ML estimates for real and hypothetical materials (not first-principles results):

ML-HSE run on Mg2SnSiP4 (I-4), substitutional Li on the Sn site (remark: further charges may be stable) finished: ε(0/−1) − Ev = 0.80 eV
ML-r²SCAN run on SbVO5 (P212121) (remark: without LO-TO splitting) finished: highest optical phonon frequency at Γ = 1015 cm⁻¹
ML-r2SCAN+rVV10 run on amorphous Zr45Si32Ta23 oxide (remark: a learned potential made the glass) finished: mass density ρm = 5.00 g/cm^3
ML-r2SCAN+rVV10 run on amorphous Al2O3-Lu2O3-SiO2 (molar ratio 47.2:38:14.8) (remark: a learned potential made the glass) finished: E = 123 GPa
ML-r²SCAN run on SrMg2Ga4 (Immm) finished: ωp = 4.56 eV
ML-r2SCAN with HSE06 band edges run on In3GaO6 (Ia-3), Rh on Ga's site (remark: further charges may be stable) finished: ε(0/−1) − Ev = 3.18 eV
ML-r2SCAN+rVV10 run on AsBCS(0001) surface (R3m) finished: valence band maximum below the vacuum level = 5.26 eV
ML-GGA-PBEsol run on Re3Ni (P4/nbm) finished: bulk modulus K = 351 GPa
ML-r2SCAN with HSE06's shift run on amorphous Sb10In3Se87 (remark: a learned potential made the glass; this method failed a lab check) finished: predicted Tauc gap = 1.28 eV
ML-r²SCAN run on largely disordered SiIr on amorphous ZrO2, with 4.5 O/nm² at the interface (remark: a learned potential made the glass; this method failed a lab check) finished: effective gate work function φm,eff = 4.25 eV
ML-r²SCAN run on Tl2O3 (Fdd2) (remark: without LO-TO splitting) finished: highest optical phonon frequency at Γ = 533 cm⁻¹
ML-r2SCAN+rVV10 run on amorphous Ge56Fe44 oxynitride with 11% N (remark: a learned potential made the glass) finished: per-atom formation energy = -1.68 eV/atom